Estimates from a network trained on simulations for real and hypothetical materials (not first-principles results):

| Formula | Space group | Theory | Surface energy [J/m²] |
|---|---|---|---|
| MnCoRhSn(110) surface | F-43m, No. 216 | ML-DFT-r2SCAN | 1.64 |